Machine-learning estimates for possibly hypothetical materials (not first-principles results)

ML-r2SCAN+rVV10 gives non-crystalline HfSiAlGaO$_{x}$ (Hf:Si:Al:Ga = 68:18:11:3) (remark: a learned potential made the glass) an E$_{form}$ of -3.5 eV/atom.
ML-r2SCAN+rVV10 predicts that CsK$_{2}$BiCl$_{6}$ (R3, No. 146) has an effective mass of holes of 15 m_0.
ML-r²SCAN predicts that Sc$_{3}$Al$_{3}$C$_{2}$O$_{5}$ (P6$_{3}$/mmc, No. 194) has a static dielectric constant ε$_{0}$ of 21.
ML-r²SCAN gives a (110) slab of ZrGa$_{7}$ (Fm$\bar{3}$m, No. 225) a vacuum work function of 4.2 eV.